Q: What does ML-DFT-r2SCAN give for Li$_{3}$Nb$_{2}$VH$_{6}$ (Cmcm, no. 63)?
A: The modulus of rigidity is 57 GPa.

Q: What does ML-r2SCAN+rVV10 give for Be12Sb4O21 (P1)?
A: The modulus of rigidity is 97 GPa.

Task: estimate the ML-r2SCAN+rVV10 result for ZrNi$_{9}$Sn$_{3}$As$_{5}$ (C2/m, no. 12).
Answer: modulus of rigidity 58 GPa

Task: estimate the ML-DFT-r2SCAN result for BaZnAl$_{3}$ (I4mm, no. 107).
Answer: modulus of rigidity 41.4 GPa